Cu2Hf3Co2 (C2/m, no. 12) was studied in ML-r2SCAN, where its Poisson ratio equals 0.336.
Within ML-r2SCAN, Mg2Ni3Ga2 (R-3m, no. 166) is found to have a Poisson ratio of 0.287.
Sr2Y (P-3m1) was studied in ML-r2SCAN, where its Poisson ratio equals 0.254.
Within ML-r2SCAN, Hf2Pd4GaCu (P4/mmm, no. 123) is found to have a Poisson ratio of 0.420.
Within ML-r2SCAN, Zr8Zn4Cu4AuN14 (Amm2) is found to have a Poisson ratio of 0.301.
Sc4IrAg3 (P4/mmm, no. 123) was studied in ML-r2SCAN, where its Poisson ratio equals 0.353.
Within ML-r2SCAN, Sr8Cd8Si7GeRh16 (P1, no. 1) is found to have a Poisson ratio of 0.323.
Al4In4Fe2Co3Ir3 (P2/m) was studied in ML-r2SCAN, where its Poisson ratio equals 0.289.
Ni5Rh2 (C2/m) was studied in ML-r2SCAN, where its Poisson ratio equals 0.300.
Ca6Mg2Ge3B3Pt26 (Pnma, no. 62) was studied in ML-r2SCAN, where its Poisson ratio equals 0.340.
LiCuGa2Se4 (C2) was studied in ML-r2SCAN+rVV10, where its Poisson ratio equals 0.296.
AcCeTe2 (R-3m, no. 166) was studied in ML-r2SCAN+rVV10, where its Poisson ratio equals 0.291.
Th2Ga5Pd2Ru3 (P4/mmm) was studied in ML-r2SCAN, where its Poisson ratio equals 0.327.
Within ML-r2SCAN, Ba4Au3Co2 (P2/m, no. 10) is found to have a Poisson ratio of 0.320.
HfRhIrCd (I-4m2, no. 119) was studied in ML-r2SCAN, where its Poisson ratio equals 0.319.
CaIn2Al (Cmcm, no. 63) was studied in ML-r2SCAN, where its Poisson ratio equals 0.291.